Approximate values from a learned model

Compound; Space group; Case; Method; Result
C14H11I2N3O2; P-1; -; ML-r2SCAN; r2SCAN Eg w/o SOC 2.30 eV
Sr₃(AsO₄)₂; R3̄m, #166; at T = 300 K; ML-r2SCAN; frequency ω at which the normalized cumulative κL reaches 90% 299 cm^-1